Estimates for ideal, clean interfaces

Formula & Method & Remark & Work of separation [J/m²] \\
\hline
R-3m Ba3Nb2O8(01-12) on P21/c Ba2Bi2O5(100) & ML-r2SCAN+rVV10 & - & 0.92 \\
hexagonal GaN(101̄0) deposited on rhombohedral CdCl₂(0001) & ML-r2SCAN+rVV10 & - & 0.31 \\
Pm-3m LaCd(111) on P6/mmm La10Si8O3(10-10) & ML-r2SCAN+rVV10 & - & 1.76 \\
Im-3m Ta(100) on Fm-3m PbTe(111) & ML-r2SCAN+rVV10 & this method failed a lab check: work of separation & 2.49 \\
orthorhombic CuSe₂(001) deposited on cubic ZrO₂(111) & ML-r2SCAN+rVV10 & this method failed a lab check: work of separation & 0.52 \\
cubic BAs(110) deposited on orthorhombic perovskite BaPbO₃(121) & ML-r2SCAN+rVV10 & - & 2.95 \\
Au(111) on a polar orthorhombic hafnia-structured ZrO₂(210) substrate & ML-r2SCAN+rVV10 & this method failed a lab check: a work of adhesion's change between two substrates & 0.87 \\
rhombohedral LiPb(112̄0) deposited on rhombohedral AlF₃(112̄0) & ML-r2SCAN+rVV10 & this method failed a lab check: work of separation & 0.72 \\